Machine-learning estimates, not calculations

surrogate HSE06 run on β-Ga2O3 (C2/m), zirconium atom occupying a gallium site paired with a chromium atom at an interstitial site (remark: shallow levels aren't counted) finished: +4/+3 level, VBM-referenced = 1.01 eV